The numbers that follow are not calculations or measurements: all are machine-learned estimates of what the specified method would give. Some random noise has been added.

Q: What is the estimated HSE06 Eb for neutral defects (energy cost of separating the pair) for Ge-site In adjacent to Ge-site Sb in zinc-blende SiGe (modeled as an ordered alloy)? A: 1.3 eV.
According to estimated HSE06, the binding energy (positive if they attract) (between neutral defects) for the B_{Si}–La_{Si} pair in zinc-blende SiGe (F-43m, alloy in an ordered configuration) equals 0.32 eV.
The estimated HSE06 functional places the interstitial binding energy (relative to the existing neutral cluster and a distant neutral interstitial, positive if bound) for a single N interstitial added to a vacant site bordered by two Sn in substitutional positions in Ge at about 3.2 eV.
At the estimated HSE06 level, the trapping energy (energy released when the neutral cluster binds one more neutral interstitial) for the Cl_i defect added to a vacancy with three Si on neighbouring lattice sites in α-Ge is 2.98 eV.
The estimated HSE06 pairing energy (isolated defects minus complex) for neutral pair from neutral constituents for a Pt_Ge-La_Ge pair in zinc-blende SiGe (ordered mixed crystal) is 1.32 eV.
For an extra W atom between lattice sites added to the vacancy-centred Al3V cluster in diamond cubic Si (Fd-3m), estimated HSE06 gives the capture energy (drop in energy on adding one neutral interstitial to the neutral cluster) as about 3.01 eV.
For the binding energy Eb (neutral pair from neutral constituents, isolated defects minus complex) of substitutional Na paired with substitutional Cl in Ge (germanium), estimated HSE06 yields about 3.2 eV.
Within the estimated HSE06 approximation, the complex binding energy (energy released on pairing) for neutral pair from neutral constituents for interstitial Cr next to interstitial vanadium in diamond cubic Si (Fd-3m) takes the value 1.2 eV.
With exchange and correlation described by estimated HSE06, the E<sub>bind</sub> (neutral pair from neutral constituents, energy cost of separating the pair) for Ag on Ge's site next to Ag on Ge's site in diamond-cubic Ge (Fd-3m) is about 0.55 eV.
System: an extra B atom between lattice sites trapped by the C2V complex in α-germanium (remark: all defects neutral); functional: estimated HSE06; interstitial-to-cluster binding energy: about 5.49 eV.
With estimated HSE06, the binding energy of the added interstitial for the defect in diamond cubic silicon made by adding an extra Ru atom between lattice sites to the vacancy-centred In2V cluster (remark: all defects neutral) is 2.29 eV.
